Learned estimates of DFT results for real and hypothetical materials (not calculations).

According to ML-HSE06, triclinic In$_{24}$RhB$_{7}$N$_{32}$ (space group #1) has an estimated band-gap energy of 1.00 eV. According to an ML model of an optimally tuned hybrid with spin-orbit coupling, tetragonal lanthanum fluoroselenide (space group #129) has an estimated band-gap energy of 2.34 eV. At the ML-HSE06 level, tetragonal Ni$_{5}$GeSe$_{2}$ (space group #139) shows an estimated band-gap energy of 0.00 eV. According to ML-HSE06, tetragonal Ti$_{8}$FeAu$_{3}$ (space group #123) has an estimated band-gap energy of 0.00 eV. According to ML-HSE06, orthorhombic RbHfAgS$_{3}$ (space group #63) has an estimated band-gap energy of 1.96 eV. At the ML-HSE06 level, trigonal Rb$_{3}$BiU$_{2}$S$_{9}$ (space group #150) shows an estimated band-gap energy of 1.69 eV. According to ML-HSE06, orthorhombic Ga$_{2}$SnO$_{4}$ (space group #40) has an estimated band-gap energy of 4.29 eV. At the ML-HSE06 level, monoclinic K$_{3}$Mn$_{2}$O$_{8}$ (space group #12) shows an estimated band-gap energy of 0.26 eV. At the ML-HSE06 level, CsCO2Br (space group P21/m) shows an estimated band-gap energy of 5.39 eV. According to ML-G0W0 with spin-orbit coupling, Rb2Al2ZnSe5 (space group Amm2) has an estimated band-gap energy of 4.07 eV. According to ML-DD-RSH-CAM with spin-orbit coupling, orthorhombic MgAlGaGeN$_{4}$ (space group #31) has an estimated band-gap energy of 4.84 eV. According to ML-HSE06, cubic Ga$_{12}$Si$_{2}$SnSe$_{21}$ (space group #199) has an estimated band-gap energy of 2.03 eV. According to ML-HSE06, RbGaAs2O7 (space group C2/m) has an estimated band-gap energy of 4.89 eV. According to ML-HSE06, monoclinic Na$_{2}$AgSb (space group #3) has an estimated band-gap energy of 0.98 eV. At the ML-HSE06 level, orthorhombic La$_{2}$Au$_{2}$Y (space group #71) shows an estimated band-gap energy of 0.00 eV. According to ML-GW (G0W0@r²SCAN), monoclinic ordered Cs$_{2}$Ga$_{0.5}$In$_{0.5}$Bi$_{2}$ (space group #11) has an estimated band-gap energy of 1.44 eV. According to ML-HSE06, orthorhombic Cd$_{2}$ThTe$_{4}$ (space group #62) has an estimated band-gap energy of 1.49 eV. At the ML-HSE06 level, monoclinic Ba$_{2}$CuMgRh$_{2}$F$_{14}$ (space group #15) shows an estimated band-gap energy of 3.31 eV. At the ML-HSE06 level, tetragonal Cu$_{15}$Ti$_{2}$Y$_{3}$S$_{20}$ (space group #123) shows an estimated band-gap energy of 0.00 eV. According to ML-HSE06, monoclinic FrFe$_{2}$Cl$_{7}$ (space group #11) has an estimated band-gap energy of 3.38 eV. At the ML-HSE06 level, Rb5CoO6 (space group C2/m) shows an estimated band-gap energy of 1.55 eV. According to ML-HSE06, Ca(C6H4O2N)(NO3) (space group P-1) has an estimated band-gap energy of 3.93 eV. At the ML-HSE06 level, monoclinic Cs$_{3}$TaH$_{8}$ (space group #8) shows an estimated band-gap energy of 3.61 eV. According to ML-HSE06, monoclinic PbAc$_{2}$Br$_{8}$ (space group #12) has an estimated band-gap energy of 4.14 eV.